Output of a DFT surrogate

Fe on Mg's site in Mg3Te2S (Cc) (in the growth that favours it most) was studied in ML-r²SCAN+rVV10 with HSE06 band edges (remark: further charges may be stable), where its defect formation energy at the valence band maximum (q = -1) equals 3.22 eV. tetragonal Rb$_2$SeBr$_4$ (#139) was studied in ML-r²SCAN+rVV10 shifted to the HSE06 gap, where its refractive index n$_c$ at 589 nm equals 1.74. Y3AsTe2 (R3m) was studied in ML-r²SCAN+rVV10, where its T$_{lum}$ (film thickness 10 nm) equals 66.6 %. monoclinic Ni$_7$Si$_3$ (nickel silicide) (#12) was studied in ML-r²SCAN, where its stiffness coefficient c$_{33}$ equals 334 GPa. Within ML-r²SCAN+rVV10, rhombohedral AgTe$_3$Os$_3$Se$_2$ (#166) is found to have a speed of sound (transverse waves) of 1.92 km s⁻¹. Within ML-r²SCAN, orthorhombic MoZr$_2$CN (#44) is found to have a perceptual lightness L* of 74.4. The point defect $\mathrm{V_{S}}$ in orthorhombic NdCS (#62) (Δμ at the growth limit of lowest defect ΔH$_f$) was studied in ML-r²SCAN with HSE06 band edges (remark: further charges may be stable), where its defect formation energy at the valence band maximum (q = +1) equals -0.14 eV. Within ML-r²SCAN, SrAgAl (Pmmn) is found to have a net spin moment of 0.000 Bohr magnetons per atom.